Machine-learning estimates, not calculations

crystal; symmetry; system; functional; remark; ε(-1/-3) − Ev [eV]
o-HfO2; Pca21, orthorhombic; Be_Hf–Li_i pair; ML-DFT-HSE06; shallow levels aren't counted; 5.99